GeCr2C4 [C2/m] by ML-DFT (r2SCAN) => atomization energy per atom 5.62 eV atom⁻¹
Sr3AlAs3 [P63/m] by ML-DFT (r2SCAN) => atomization energy per atom 3.71 eV atom⁻¹
ScZrTe3 [P21/m] by ML-DFT (r2SCAN) => atomization energy per atom 4.52 eV atom⁻¹
Mg11Ti2Ga4Pt2 [Cmmm] by ML-r2SCAN+rVV10 => atomization energy per atom 3.17 eV atom⁻¹
Pd5ZnP [P4/mmm] by ML-DFT (r2SCAN) => atomization energy per atom 4.15 eV atom⁻¹
V2CuGe [Ama2] by ML-DFT (r2SCAN) => atomization energy per atom 4.45 eV atom⁻¹
Sr4Ta4RuO2F11 [P4mm] by ML-DFT (r2SCAN) => atomization energy per atom 5.94 eV atom⁻¹
Y4SnF16 [P21] by ML-r2SCAN+rVV10 => atomization energy per atom 5.77 eV atom⁻¹
CaP4 [C2/c] by ML-r2SCAN+rVV10 => atomization energy per atom 3.88 eV atom⁻¹
CaGa13 [Fm-3c] by ML-DFT (r2SCAN) => atomization energy per atom 2.84 eV atom⁻¹
Ca2Zr2Ga2Pt3Au3 [Immm] by ML-DFT (r2SCAN) => atomization energy per atom 4.92 eV atom⁻¹
Mn3RuGaSb5 [P21/c] by ML-r2SCAN+rVV10 => atomization energy per atom 3.56 eV atom⁻¹
WSe [C2/m] by ML-r2SCAN+rVV10 => atomization energy per atom 5.84 eV atom⁻¹
NaPb25As3 [P3m1] by ML-DFT (r2SCAN) => atomization energy per atom 2.69 eV atom⁻¹
Bi4Mo6O19 [I23] by ML-DFT (r2SCAN) => atomization energy per atom 5.18 eV atom⁻¹
EuAu2Si2 [I4/mmm] by ML-DFT (r2SCAN) => atomization energy per atom 4.28 eV atom⁻¹
NaMnFeO5 [P-1] by ML-DFT (r2SCAN) => atomization energy per atom 4.56 eV atom⁻¹
NiTi3Te6 [R-3] by ML-DFT (r2SCAN) => atomization energy per atom 3.90 eV atom⁻¹
Nb2Ga2AgGeTe6As [P-1] by ML-r2SCAN+rVV10 => atomization energy per atom 3.82 eV atom⁻¹
Sc2Ti3Si4 [P21/c] by ML-DFT (r2SCAN) => atomization energy per atom 5.39 eV atom⁻¹
WCo5 [Cmcm] by ML-DFT (r2SCAN) => atomization energy per atom 5.13 eV atom⁻¹
Sc2LaCo9 [R-3m] by ML-DFT (r2SCAN) => atomization energy per atom 4.64 eV atom⁻¹
Al3Cu3Ag2S4O5 [Cc] by ML-DFT (r2SCAN) => atomization energy per atom 4.60 eV atom⁻¹
La2Ag4Zn3Ga [P-4m2] by ML-DFT (r2SCAN) => atomization energy per atom 2.92 eV atom⁻¹
Ag3RhTiO5 [Pc] by ML-DFT (r2SCAN) => atomization energy per atom 4.63 eV atom⁻¹
Li4Mg3Si2N6 [Cm] by ML-DFT (r2SCAN) => atomization energy per atom 4.30 eV atom⁻¹
Ba4V2O9 [P-6] by ML-DFT (r2SCAN) => atomization energy per atom 5.90 eV atom⁻¹
C13H16FNO [P21] by ML-r2SCAN+rVV10 => atomization energy per atom 4.77 eV atom⁻¹
Mn2TiO4 [P-42m] by ML-DFT (r2SCAN) => atomization energy per atom 5.74 eV atom⁻¹
CsGe25As3 [P3m1] by ML-DFT (r2SCAN) => atomization energy per atom 3.68 eV atom⁻¹
Ba4P2ICl [R-3m] by ML-r2SCAN+rVV10 => atomization energy per atom 4.19 eV atom⁻¹
BaZnSbTe4 [P-1] by ML-DFT (r2SCAN) => atomization energy per atom 2.89 eV atom⁻¹